Predictions of a model fitted to DFT for known or invented materials (not calculations)

Q: What does ML-PBEsol + spin-orbit coupling give for trigonal PdRu3 [No. 143]?
A: The resistivity at 300 K is 26 μΩ cm.

Task: estimate the ML-DFT (r2SCAN) result for orthorhombic ZrIr [No. 62].
Answer: resistivity at 300 K 32 μΩ cm

Q: What does ML-DFT (r2SCAN) give for trigonal YHf2Ga2 [No. 164]?
A: The resistivity at 300 K is 57 μΩ cm.

Task: estimate the ML-DFT (r2SCAN) result for trigonal Mn2Pt [No. 162].
Answer: resistivity at 300 K 37 μΩ cm

Task: estimate the ML-PBEsol + spin-orbit coupling result for cubic Pt7Cu [No. 225].
Answer: resistivity at 300 K 12 μΩ cm

Q: What does ML-DFT (r2SCAN) give for monoclinic La3Pd4Zn4 [No. 12]?
A: The resistivity at 300 K is 62 μΩ cm.

Q: What does ML-DFT (r2SCAN) give for cubic Sn3Nb4O12 [No. 229]?
A: The resistivity at 300 K is 71 μΩ cm.

Task: estimate the ML-DFT (r2SCAN) result for HfTiSi3Se [Cmcm].
Answer: resistivity at 300 K 24 μΩ cm

Task: estimate the ML-DFT (r2SCAN) result for tetragonal NbWB2 [No. 119].
Answer: resistivity at 300 K 14 μΩ cm

Task: estimate the ML-PBEsol + spin-orbit coupling result for TiSiAs [P4/nmm].
Answer: resistivity at 300 K 20 μΩ cm

Task: estimate the ML-DFT (r2SCAN) result for monoclinic LaFeC2 [No. 9].
Answer: resistivity at 300 K 125 μΩ cm

Q: What does ML-DFT (r2SCAN) give for trigonal LiYZr3Mn6GaFe16 [No. 156]?
A: The resistivity at 300 K is 83 μΩ cm.

Task: estimate the ML-DFT (r2SCAN) result for cubic Er3GaHg4 [No. 229].
Answer: resistivity at 300 K 46 μΩ cm

Task: estimate the ML-DFT (r2SCAN) result for cubic NiZnBi [No. 216].
Answer: resistivity at 300 K 12 μΩ cm

Task: estimate the ML-DFT (r2SCAN) result for orthorhombic NdRhCo [No. 62].
Answer: resistivity at 300 K 73 μΩ cm

Task: estimate the ML-DFT (r2SCAN) result for rhombohedral ordered Zr0.5Ti0.5N [No. 166].
Answer: resistivity at 300 K 21 μΩ cm